Compound & Space group & System & Method & Remark & ε(1+/0) − E$_v$ [eV] \\
\hline
BaSb2O6 & P-31m & Sb vacancy & ML-HSE06 & further charges may be stable & 2.10 \\
PaVSiO$_7$ & P2$_1$3, cubic & O monovacancy & ML-DD-RSH-CAM & further charges may be stable & 5.57 \\
Ag$_2$InScTe$_4$ & I$\bar{4}$, tetragonal & Mg substituting for Sc & ML-HSE06 & further charges may be stable & 0.01 \\
Nb3SBr7 & P3m1 & Te on Br's site & ML-r2SCAN+rVV10 with HSE06 band edges & further charges may be stable & 0.17 \\
Ta$_2$Cu$_3$O$_8$ & Pbam, orthorhombic & Cu antisite on the Ta site & ML-r2SCAN with HSE06 band edges & further charges may be stable & 0.64 \\
CdO & P6$_3$mc, hexagonal & Cd antisite on the O site & ML-r2SCAN+rVV10 with HSE06 band edges & further charges may be stable & 1.01 \\
Sr3GeO5 & P4/ncc & N on O's site & ML-r2SCAN with HSE06 band edges & further charges may be stable & 0.61 \\
Sc$_2$S$_3$ & C2/m, monoclinic & H interstitial defect & ML-HSE06 & further charges may be stable & 1.92 \\
CdZn$_4$Te$_4$S & Imm2, orthorhombic & Pr substituting for Cd & ML-HSE06 & further charges may be stable; 4f levels left out & 1.94 \\
Zn$_5$Sn$_6$Hg$_3$Sb$_4$As$_{12}$ & P$\bar{1}$, triclinic & As monovacancy & ML-DD-RSH-CAM & further charges may be stable & 0.17 \\
eulytite-type Bi$_4$Ge$_3$O$_{12}$ & - & Sn substituting for Ge & ML-HSE06 & further charges may be stable & 0.63 \\
SrMoO$_4$ & I4$_1$/a, tetragonal & F substituting for O & ML-HSE06 & further charges may be stable & 3.76 \\
Te$_3$SeO$_8$ & P$\bar{1}$, triclinic & S substituting for O & ML-r2SCAN+rVV10 with HSE06 band edges & further charges may be stable & 1.13 \\
Ag2GaAlS4 & I-4 & Sr on Ag's site & ML-HSE06 & further charges may be stable & 2.70 \\
TlGa$_4$Sb$_5$ & Imm2, orthorhombic & Sb antisite on the Ga site & ML-HSE06 & further charges may be stable & 0.44 \\
CdZn$_4$O$_5$ & I$\bar{4}$m2, tetragonal & F substituting for O & ML-r2SCAN with HSE06 band edges & further charges may be stable & 1.86 \\
MgSrGe$_2$As$_4$ & I$\bar{4}$, tetragonal & As monovacancy & ML-DD-RSH-CAM & further charges may be stable & 0.32 \\
Ta3N5 & Cmcm & Mo on Ta's site & ML-r2SCAN with HSE06 band edges & further charges may be stable & 1.81 \\
Ag$_2$CdGeTe$_2$Se$_2$ & C2, monoclinic & Y substituting for Cd & ML-DD-RSH-CAM & further charges may be stable & 0.95 \\
CdZrSiO$_5$ & C2/c, monoclinic & Si antisite on the Zr site & ML-HSE06 & further charges may be stable & 1.20 \\
Ba$_3$Mg$_7$TcO$_{12}$ & P$\bar{1}$, triclinic & Y substituting for Ba & ML-r2SCAN with HSE06 band edges & further charges may be stable & 2.63 \\
Ag$_3$Cu$_3$P$_2$S$_8$ & P1, triclinic & Mg substituting for Cu & ML-HSE06 & further charges may be stable & 2.21 \\
RaZrO3 & R-3c & O vacancy & ML-DD-RSH-CAM & further charges may be stable & 4.91 \\
SnO$_2$ & Pca2$_1$, orthorhombic & Nb substituting for Sn & ML-r2SCAN with HSE06 band edges & further charges may be stable & 2.91 \\
WMoS$_4$ & Amm2, orthorhombic & H interstitial defect & ML-DD-RSH-CAM & further charges may be stable & 0.97 \\
Ca$_2$MgAsP & Cmc2$_1$, orthorhombic & native P interstitial & ML-r2SCAN+rVV10 with HSE06 band edges & further charges may be stable & 0.76 \\
ZrO$_2$ & P2$_1$/c, monoclinic & Ti substituting for Zr & ML-r2SCAN & further charges may be stable & 0.46 \\
HgZn$_3$Se$_4$ & Pmn2$_1$, orthorhombic & Pr substituting for Zn & ML-r2SCAN+rVV10 with HSE06 band edges & further charges may be stable; 4f levels left out & 1.67 \\
BiOCl & P4/nmm, tetragonal & Cl antisite on the O site & ML-HSE06 & further charges may be stable & 3.58 \\
Ag$_2$ZnGeSe$_4$ & I$\bar{4}$2m, tetragonal & Ge monovacancy & ML-r2SCAN+rVV10 with HSE06 band edges & further charges may be stable & 0.42 \\
CuPN2 & I-42d & N vacancy & ML-DD-RSH-CAM & further charges may be stable & 1.27 \\
CsGaO$_2$ & P321, trigonal & F substituting for O & ML-r2SCAN with HSE06 band edges & further charges may be stable & 4.07 \\